Estimated by a model fitted to DFT

{"compound": "Pt(001) on BeO(11−20) (wurtzite structure)", "method": "ML-r2SCAN+rVV10", "remark": "this method failed a lab check: a work of adhesion's change between two substrates", "ideal work of separation [J/m^2]": 0.8}
{"compound": "interface between Ce(111) and K2NiF4-type Sr₂TiO₄(001)", "method": "ML-r2SCAN+rVV10", "remark": "this method failed a lab check: a work of adhesion's change between two substrates", "ideal work of separation [J/m^2]": 1.7}
{"compound": "rhombohedral LiCoO₂(10-14)/tetragonal KN₃(112)", "method": "ML-r2SCAN+rVV10", "ideal work of separation [J/m^2]": 0.8}
{"compound": "hexagonal LaZn₅(0001)/hexagonal Ta₂AlC(0001)", "method": "ML-r2SCAN+rVV10", "ideal work of separation [J/m^2]": 4.4}
{"compound": "cubic SrMg(111)/NiAs-type RhTe(10-10)", "method": "ML-r2SCAN+rVV10", "ideal work of separation [J/m^2]": 2}
{"compound": "tetragonal Fe₂B(001)/rhombohedral RbNdSe₂(0001)", "method": "ML-r2SCAN+rVV10", "remark": "this method failed a lab check: work of separation", "ideal work of separation [J/m^2]": 0.4}
{"compound": "Pm-3m Ti3AlC(111) on Fm-3m ThGe(100)", "method": "ML-r2SCAN+rVV10", "ideal work of separation [J/m^2]": 2.8}
{"compound": "interface between CoAl(110) and baryte-type BaSO₄(100)", "method": "ML-r2SCAN+rVV10", "remark": "this method failed a lab check: a work of adhesion's change between two substrates", "ideal work of separation [J/m^2]": 0.5}
{"compound": "Cmcm VB(010) on Pnma Co2Si(001)", "method": "ML-r2SCAN+rVV10", "ideal work of separation [J/m^2]": 5}
{"compound": "trigonal CaMg₂Bi₂(10-11)/orthorhombic Ca₂Si(100)", "method": "ML-r2SCAN+rVV10", "ideal work of separation [J/m^2]": 0.9}
{"compound": "Fd-3m HfW2(111) on Fm-3m Rh(111)", "method": "ML-r2SCAN+rVV10", "ideal work of separation [J/m^2]": 6.2}
{"compound": "orthorhombic V₂C(110)/orthorhombic K₂S₃(010)", "method": "ML-r2SCAN+rVV10", "remark": "this method failed a lab check: work of separation", "ideal work of separation [J/m^2]": 3.5}